Surrogate-model predictions

## Cmcm Zr3AlN(010) on Pm-3m LaMg(110)
ML-estimated r2SCAN+rVV10 results
work of separation: 2.4 J m⁻²

## orthorhombic GeF$_{2}$ (011)/hexagonal BeO (11-20) interface
ML-estimated r2SCAN+rVV10 results
work of separation: 0.8 J m⁻²

## tetragonal WSi$_{2}$ (001)/rhombohedral RbNdSe$_{2}$ (10-14) interface
ML-estimated r2SCAN+rVV10 results
remark: this method failed a lab check: work of separation
work of separation: 0.9 J m⁻²

## cubic BaNbO$_{3}$ (100)/cubic LiF (100) interface
ML-estimated r2SCAN+rVV10 results
remark: this method failed a lab check: work of separation
work of separation: 1.4 J m⁻²

## cubic NiSi$_{2}$ (111)/monoclinic MoO$_{2}$ (100) interface
ML-estimated r2SCAN+rVV10 results
work of separation: 1.6 J m⁻²

## trigonal Ta$_{2}$C (0001)/cubic SrTiO$_{3}$ (100) interface
ML-estimated r2SCAN+rVV10 results
remark: this method failed a lab check: work of separation
work of separation: 3.1 J m⁻²

## orthorhombic TaB (001)/cubic PdCu$_{3}$ (110) interface
ML-estimated r2SCAN+rVV10 results
work of separation: 4.4 J m⁻²

## Ni(001) on Sn-ended CaSnO3(010) (orthorhombic perovskite structure)
ML-estimated r2SCAN+rVV10 results
remark: this method failed a lab check: a work of adhesion's change between two substrates
work of separation: 2.4 J m⁻²

## cubic YRh$_{2}$ (100)/hexagonal Ru (10-10) interface
ML-estimated r2SCAN+rVV10 results
work of separation: 4 J m⁻²

## cubic Nb (111)/cubic LaPt$_{2}$ (100) interface
ML-estimated r2SCAN+rVV10 results
work of separation: 3.6 J m⁻²

## I4/mmm Pt2Si(100) on F-43m TiCoSb(110)
ML-estimated r2SCAN+rVV10 results
remark: this method failed a lab check: work of separation
work of separation: 3.2 J m⁻²

## tetragonal In (101)/hexagonal PbI$_{2}$ (0001) interface
ML-estimated r2SCAN+rVV10 results
remark: this method failed a lab check: work of separation
work of separation: 0.2 J m⁻²

## Fm-3m LaMg3(110) on Pm-3m Na3OCl(100)
ML-estimated r2SCAN+rVV10 results
remark: this method failed a lab check: work of separation
work of separation: 1.3 J m⁻²

## P-3m1 ZrTe2(0001) on I4/mmm K2HgO2(110)
ML-estimated r2SCAN+rVV10 results
remark: this method failed a lab check: work of separation
work of separation: 0.3 J m⁻²

## cubic ZnSe (100)/cubic ZnAl$_{2}$O$_{4}$ (100) interface
ML-estimated r2SCAN+rVV10 results
work of separation: 1.9 J m⁻²

## Fm-3m Cu(110) on Im-3m Li(110)
ML-estimated r2SCAN+rVV10 results
work of separation: 2.2 J m⁻²

## tetragonal Pt$_{2}$Si (112)/hexagonal YB$_{2}$ (11-20) interface
ML-estimated r2SCAN+rVV10 results
work of separation: 3.5 J m⁻²

## orthorhombic Sr$_{3}$SiO (010)/cubic BeS (100) interface
ML-estimated r2SCAN+rVV10 results
work of separation: 2.2 J m⁻²

## cubic YSb (100)/orthorhombic Ba$_{2}$In$_{2}$O$_{5}$ (100) interface
ML-estimated r2SCAN+rVV10 results
remark: this method failed a lab check: work of separation
work of separation: 1.4 J m⁻²

## cubic LaTe (100)/orthorhombic Nb$_{2}$C (100) interface
ML-estimated r2SCAN+rVV10 results
work of separation: 1.9 J m⁻²

## Pm-3m SrMg(111) on Pm-3m FeRh(100)
ML-estimated r2SCAN+rVV10 results
work of separation: 3 J m⁻²

## hexagonal YbSi$_{2}$ (10-11)/orthorhombic PrScO$_{3}$ (100) interface
ML-estimated r2SCAN+rVV10 results
remark: this method failed a lab check: work of separation
work of separation: 1.4 J m⁻²

## P6/mmm TaB2(10-11) on Im-3m Nb(100)
ML-estimated r2SCAN+rVV10 results
work of separation: 4 J m⁻²

## orthorhombic Y$_{4}$C$_{5}$ (010)/cubic MgPd (110) interface
ML-estimated r2SCAN+rVV10 results
work of separation: 2 J m⁻²